Formula, Space group, Case, Functional, Remark, Result
InAlAs2(001) covered by ScIn3, -, -, ML-DFT-r2SCAN, -, interface energy 0.23 J/m²
Ta5Al2V5Co6Ni6, No. 71, -, ML-DFT-r2SCAN, -, plasma frequency 2.05 eV
SiAs2S5, No. 14, -, ML-DFT-r2SCAN, -, electronic permittivity by r2SCAN 5.37
Sr2FeN2, P-1, N on Fe's site, ML-r2SCAN with HSE06 band edges, further charges may be stable, transition level above valence band (0/-1) 1.21 eV
Nd3VN5, I4/mcm, -, ML-DFT-r2SCAN, -, formation energy -1.44 eV/atom
Mo on diamond(001), -, -, ML-DFT-r2SCAN, -, interface energy 4.08 J/m²
Fm-3m Pd(110) on P21/c NdSe2(100), -, -, ML-r2SCAN+rVV10 with HSE06 band edges, this method failed a lab check; 4f levels left out, electron barrier -0.02 eV
VTe2/GaSe monolayer contact, -, -, ML-r2SCAN+rVV10 with HSE06 band edges, this method failed a lab check, electron barrier 1.42 eV
Cu2SiS3, Cc, Cr on Si's site, ML-r2SCAN with HSE06 band edges, further charges may be stable, transition level above valence band (+1/0) 0.18 eV
LiZn4Co5SiAg5Au4, No. 160, (01-12)-oriented surface, an ML model of the study of adsorption in HSE06 (starting from r2SCAN's structures), -, adsorption energy of CO by HSE06 -1.28 eV
Sc6In24Ni4Sn2Ir, No. 127, -, ML-DFT-r2SCAN, -, estimated band gap 0.00 eV
amorphous Ti82Cu11Zr7 oxide, -, -, ML-r2SCAN+rVV10, a learned potential made the glass, Young's modulus 121 GPa
YPt3(111)/ScAlN2(100) [wurtzite (11-20)] stack, -, -, ML-r2SCAN+rVV10, this method failed a lab check, work of separation 2.41 J/m²
amorphous Ag40Zn35Sn25 oxide, -, -, ML-r2SCAN+rVV10, a learned potential made the glass, formation energy -1.31 eV/atom
Sb16Ga9Se75 glass, -, -, ML-r2SCAN+D3, a learned potential made the glass, estimated gap without tail states 1.10 eV
CaSnSe2, No. 141, -, ML-r2SCAN+rVV10, -, shear modulus 32.0 GPa
MnCo4In5, No. 166, (11-23)-oriented surface, ML-DFT-r2SCAN, -, surface energy 1.10 J/m2
Mo, Im-3m, dilute Sc solute, ML-DFT-r2SCAN, -, heat of solution from its element -0.13 eV
Sn4Ir2Au, R-3m, -, "ML-r2SCAN, quasi-harmonic to first order", -, mean linear thermal expansion at 300 K by r2SCAN 11.1 10⁻⁶/K
Hf2V9Zn4Ga3, No. 166, -, ML-DFT-r2SCAN, -, plasma frequency 1.72 eV
ReB6, No. 221, "neutral Re vacancy, μ_Re at the Re-rich limit", ML-DFT-r2SCAN, -, formation energy 2.19 eV
B2C18O4F12, P21/c, interstitial H, "an ML model of the study of a defect (r2SCAN+rVV10, against HSE06's band edges)", further charges may be stable, "defect's formation energy in mid-gap, under the growth that favours it 1.63 eV"
HfTiNi2Ge2O10, P21, -, ML-HSEsol, without LO-TO splitting, highest zone-center phonon 868 cm-1
Cd(0001) bonded to Si2N2O(110), -, -, ML-r2SCAN+rVV10 with HSE06 band edges, -, electron barrier 4.12 eV